Output of a DFT surrogate for real and hypothetical materials (not calculations)

Within ML-r²SCAN+rVV10, B2 Mo1 S4(0001) (No. 166) is found to have an E_vac − E_VBM of 5.43 eV.
Within ML-r²SCAN+rVV10, an YPO4(100)/Cu2SnS3(010) junction (remark: this method failed a lab check) is found to have an ideal work of separation (W_sep) of 0.72 J m⁻².
O7 Sc2 Zr2 (No. 12) was studied in ML-DFT (r2SCAN) (remark: without LO-TO splitting), where its maximum zone-center phonon frequency (no LO-TO splitting) equals 851 cm-1.
Within ML-DFT (r2SCAN), In6 Pd9 Sb4 Ta27 Zn2 (No. 187) is found to have a shear modulus of elasticity of 63 GPa.
Pb(111)/CrB-type YSi(111) was studied in ML-r²SCAN+rVV10 (remark: this method failed a lab check), where its separation work equals 1.17 J m⁻².
Within ML-r²SCAN+rVV10 with HSE06 band edges, the MgI2(0001)/GaSb(111)A interface is found to have a ΔEv (MgI2 relative to GaSb) of -2.76 eV.
Within ML-hybrid DFT (HSE06), Al1 O14 Sb4 Tl3 (No. 39) is found to have an estimated Eg of 1.57 eV.
A sulfur-on-silicon antisite in Ag2 Hg1 S4 Si1 (No. 31) was studied in ML-hybrid DFT (HSE06) (remark: further charges may be stable), where its charge-state transition level (+1/0) referenced to the VBM equals 0.66 eV.
Hf3 Mg4 N14 Zr7 (No. 14) was studied in ML-DFT (r2SCAN), where its electron-phonon resistivity at 300 K equals 23.4 μΩ·cm.
CuCs3Se5 (P1) was studied in ML-r²SCAN+rVV10 (remark: without LO-TO splitting), where its maximum zone-center phonon frequency (no LO-TO splitting) equals 282 cm-1.
Within an ML model of a learned potential, melt-quenched amorphous Si0.18As0.13S0.69 is found to have a volumetric mass density of 2.04 g/cm3.
Within ML-r²SCAN+rVV10, Na1 Rb2(10-13) (No. 194) is found to have a vacuum work function of 2.19 eV.
A nitrogen atom occupying a sulfur lattice site in Ag2 Ge1 Hg1 S2 Te2 (No. 5) was studied in ML-r²SCAN+rVV10 with HSE06 band edges (remark: further charges may be stable), where its charge-state transition level (0/-1) referenced to the VBM equals 0.11 eV.
Within ML-HSEsol, Al4 Se4 Sn1 (No. 82) is found to have a static relative permittivity of 9.2.
melt-quenched amorphous As0.13S0.87 was studied in ML-hybrid DFT (HSE06) (remark: a learned potential made the glass), where its estimated electronic gap not counting tail states equals 3.06 eV.
Within ML-DFT (r2SCAN), LaCu2 on 4H-SiC(0001) is found to have an interfacial energy γ of 1.25 J m⁻².
Within ML-DFT (r2SCAN), Mo alloyed with Tc (T = 550 K) is found to have a ΔG_seg (bulk → GB) of -0.39 eV.
Within ML-DFT (r2SCAN), Ca4 Fe1 La2 Mo4 Zr9 (No. 194) is found to have a Drude plasma energy ħΩ_p of 2.05 eV.
the interface between Au3Nb and amorphous HfO2 was studied in ML-DFT (r2SCAN) (remark: a learned potential made the glass), where its work per unit area to separate the interface without relaxation equals 0.86 J m⁻².
Within ML-DFT (r2SCAN), Mn2Cu2NiAg5Ir9 (Cmce) is found to have an electron-phonon resistivity at 300 K of 25.4 μΩ·cm.
an AlP(110)/RbF(100) junction, lattice match 2 was studied in ML-r²SCAN+rVV10 (remark: this method failed a lab check), where its ideal work of separation (W_sep) equals 0.45 J m⁻².
NaFeSiAgS4 (R-3c) (temperature: 300) was studied in ML-DFT (r2SCAN), where its Tr(κL)/3 of the isotopically pure material at 300 K (BTE, r2SCAN functional) equals 0.91 W/(m K).
The Na–Mg exchange defect in Cl5 F5 Mg1 Na2 Zn1 (No. 2) (charge: 0) was studied in ML-DFT (r2SCAN), where its close anti-site pair energy equals 0.70 eV.
Within ML-r²SCAN+rVV10 with HSE06 band edges, the BiPO4(10-10)/ZnTe(100) interface is found to have a ΔEv (BiPO4 relative to ZnTe) of -3.38 eV.